Machine-learning estimates, not calculations

1. Ni(100)/SrO(100) stack: ML-r²SCAN+rVV10 (remark: this method failed a lab check: work of separation) interfacial work of separation 0.94 J m⁻²
2. Pd4S(100)/KAgO(101) stack: ML-r²SCAN+rVV10 (remark: this method failed a lab check: work of separation) interfacial work of separation 1.17 J m⁻²
3. TaS2(0001)/ThSe(100) stack: ML-r²SCAN+rVV10 interfacial work of separation 2.02 J m⁻²
4. Fm-3m HfN(100) on P42/mmc PtS(101): ML-r²SCAN+rVV10 (remark: this method failed a lab check: work of separation) interfacial work of separation 2.66 J m⁻²